Estimated by a model fitted to DFT

With ML-r2SCAN+rVV10, we obtain for an I4/mcm Nb5Si3(110)/P63/mmc Ti(10-10) junction a work of separation of 5.06 J/m².
Calculations on a Fd-3m Pd13Te3(111)/I4/mmm WSi2(110) junction with ML-r2SCAN+rVV10 yield a work of separation of 3.57 J/m².
Calculations on P42/ncm AuBr(001) on I-43m Ca4Al6O13(100) with ML-r2SCAN+rVV10 yield a work of separation of 0.29 J/m².
Calculations on I4/m Ti5Te4(100) on P21/m ZrS3(001) with ML-r2SCAN+rVV10 (remark: this method failed a lab check: work of separation) yield a work of separation of 0.36 J/m².
Calculations on a P-3m1 La2O2S(0001)/I4/mcm CsN3(110) junction with ML-r2SCAN+rVV10 yield a work of separation of 0.18 J/m².
With ML-r2SCAN+rVV10, we obtain for Fm-3m NdTe(100) on Fm-3m CaF2(111) (remark: this method failed a lab check: work of separation) a work of separation of 0.45 J/m².
With ML-r2SCAN+rVV10, we obtain for a P63/mmc AlTi4N3(0001)/Pm-3m RuAl(110) junction a work of separation of 5.29 J/m².
Calculations on a P-3m1 HfTe2(0001)/P4/mbm YB4(100) junction with ML-r2SCAN+rVV10 yield a work of separation of 1.09 J/m².
With ML-r2SCAN+rVV10, we obtain for a P6/mmm ZrB2(11-20)/F-43m YNiBi(110) junction (remark: this method failed a lab check: work of separation) a work of separation of 2.54 J/m².
With ML-r2SCAN+rVV10, we obtain for a P-3m1 Ta2C(0001)/P-3m1 ThCu2P2(0001) junction (remark: this method failed a lab check: work of separation) a work of separation of 3.19 J/m².
With ML-r2SCAN+rVV10, we obtain for a Pnma YScO3(100)/I-42d CuAlSe2(110) junction a work of separation of 1.44 J/m².
Calculations on a Pnma PtSi(100)/Pm-3m HoMg(100) junction with ML-r2SCAN+rVV10 yield a work of separation of 3.84 J/m².